Formula; Functional; Unrelaxed work of separation W_sep [J m-2]
PdTe2/ML MoS2; ML-r2SCAN+rVV10; 0.28